Values estimated by a neural network (not first-principles results)

* VW4Si10 (I4/mmm), (001) surface: ML-DFT-r2SCAN surface energy γ 2.43 J m⁻²
* double perovskite La2MgPtO6: ML-DFT-HSE06 ε_inf 4.68
* ScPd on InGaP2(110): ML-r2SCAN with HSE06 band edges (remark: this method failed a lab check) Schottky barrier Φn 0.66 eV
* NiP on diamond (100): ML-DFT-r2SCAN interface energy E_int 3.85 J m⁻²
* 29.1Al2O3-58.2TiO2-12.8Nb2O5 glass (mol%): ML-r2SCAN with HSE06's shift (remark: a learned potential made the glass; this method failed a lab check) estimated E_Tauc 4.18 eV
* Mg31PtC48 (R3m, #160), substitutional B on the C site, at the allowed chemical potentials that minimize its formation energy: ML-r2SCAN with HSE06 band edges (remark: further charges may be stable) defect formation energy E^f for a mid-gap Fermi level 0.48 eV
* B8SeS3O8 (P63/mcm, #193), migration of the O vacancy, ion charge: -2, path: the easiest: ML-HSE06 on a learned potential's paths E_mig 1.46 eV
* Pd5In3 on Si (100), with interfacial Al: ML-r2SCAN with HSE06 band edges (remark: this method failed a lab check) Schottky barrier Φn 0.61 eV
* TlHf2N3 (P3m1, #156): ML-DFT-r2SCAN effective mass of electrons 0.63 m_e
* SrBr2 (Fm-3m, #225): ML-r2SCAN and r2SCAN+rVV10 ε_inf 3.18
* CuCaO2 (P21/c), Cu on Ca's site: ML-DFT-HSE06 (remark: further charges may be stable) trap level Et − Ev (0/1-) 1.64 eV
* tin in silver at 400 K: ML-DFT-r2SCAN segregation free energy at grain boundaries (ΔF_seg) -0.17 eV
* amorphous SiO2–HfO2 dielectric stack incorporating a layer of La–Ti–O with cation fractions of 75% La and 25% Ti: ML-DFT-r2SCAN (remark: a learned potential made the glass; this method failed a lab check; the HfO2 is largely crystalline) Vt shift -0.496 V
* Fe3SnSi2 (P6/mmm, #191): ML-DFT-r2SCAN enthalpy of formation -0.05 eV atom⁻¹
* Ba2Al6CdO12 (C2/m, #12): ML-DFT-r2SCAN (remark: without LO-TO splitting) top zone-centre optical mode 943 cm⁻¹
* Rb2NbNiW3O14 (P-4m2): ML-r2SCAN+U effective hole mass 2.16 m_e